Approximate values from a learned model for materials that may not exist (not simulated directly)

Compound	Symmetry	Method	Atomization energy per atom [eV per atom]
MgRhF6	C2/m	ML-r²SCAN+rVV10	4.10
orthorhombic PbTa5Zr6	Cmmm	ML-r2SCAN	6.35
tetragonal ZrLaSb	I4/mmm	ML-r²SCAN+rVV10	5.32
tetragonal Ga2W5Mg	I4/mmm	ML-r2SCAN	5.79
Pd6Au2B	Fm-3m	ML-r2SCAN	4.37
rhombohedral LuLi4Y3S8	R-3m	ML-r²SCAN+rVV10	5.16
monoclinic VGaCaO5	C2/c	ML-r2SCAN	5.61
tetragonal NiTa8	I4/mmm	ML-r2SCAN	7.60
rhombohedral Ga4Y3LaO12	R32	ML-r2SCAN	6.07
hexagonal ZnNi5Ge3	P63/mcm	ML-r2SCAN	4.23
monoclinic NiCuCaTe3	Pm	ML-r2SCAN	3.49
hexagonal TcNbKN3	P63mc	ML-r2SCAN	5.28